Machine-learning estimates, not calculations

{"formula": "AlAs", "sg": "F-43m", "case": "vacancy-mediated S diffusion, zinc-blende, on As's site, paired with a vacancy of As, charge -1", "xc": "estimated HSE06", "migration enthalpy [eV]": 2.66}